Surrogate-model predictions

bulk hexagonal BN, Y atom occupying a B site beside P in place of one N atom by estimated HSE06 → defect-pair binding energy for P_N(0) + Y_B(-1) + e⁻ → P_N–Y_B(-2) 1.29 eV
Hf0.5Zr0.5O2 in hafnia's polar orthorhombic form, with Hf and Zr in alternate (001) planes, single B atom replacing Hf with the La_Zr substitutional defect as its nearest neighbour by estimated HSE06 → energy released by the reaction B_Hf(-3) + La_Zr(-1) → B_Hf–La_Zr(-4) 0.11 eV
polar orthorhombic HfO2, Cu on the Hf sublattice paired with one O atom in an interstitial position at nearest-neighbour distance by estimated HSE06 → binding energy (positive if they attract) (Cu_Hf(-1) + O_i(0) → Cu_Hf–O_i(-1)) 1.21 eV
SiGe, ordered as zinc blende (the real alloy is random), N on Si's site next to interstitial F by ML-HSE06 → binding energy (positive if they attract) (N_Si(0) + F_i(-1) → N_Si–F_i(-1)) 0.42 eV
wurtzite GaN, Ti substituting for Ga as a nearest neighbour of the C-on-Ga substitution by ML-HSE06 → association energy for C_Ga(+1) + Ti_Ga(0) → C_Ga–Ti_Ga(+1) 0.43 eV
beta-Ga2O3 in C2/m, Si on O's site next to Ti on Ga's site by surrogate HSE06 → binding energy of the pair in charge state -1 0.9 eV
4H-SiC in P63mc, complex of substitutional strontium on the silicon sublattice and a Zr_Si substitution by ML-predicted HSE06 → neutral complex dissociation energy 0.28 eV
bixbyite In2O3, Be on In's site next to Fe on In's site by ML-HSE06 → association energy for Be_In(+1) + Fe_In(+1) → Be_In–Fe_In(+2) 0.22 eV